Approximate values from a learned model for known or invented materials

Ac5Ir2O12 (C2/m, #12) was studied in ML-r2SCAN meta-GGA, where its cell volume per atom equals 16.2 Å³/atom.